Estimated by a model fitted to DFT

At the ML-estimated HSE06 level, a single Cu atom replacing Hf with Sn occupying one Hf site as its nearest neighbour in monoclinic HfO2 (P21/c) (remark: shallow levels aren't counted) shows a charge transition level (+1/0) below the conduction band minimum of 5.16 eV.